ML-r2SCAN predicts that Sr2RaMoN4 (Pmmn) has a m*_DOS,h of 3.6 m₀.
ML-r2SCAN gives tetragonal BeTi3C3 (P4/nmm) a net magnetic moment μ of 0.00 μB per atom.
ML-r²SCAN+U and HSE06 predicts that Fr2FeF5 (C2/m) has an αe of 12 Å³ per formula unit.
ML-r2SCAN predicts that tetragonal Hf2Ta10Mn11Hg (P4/mbm) has a Poisson ratio (ν) of 0.28.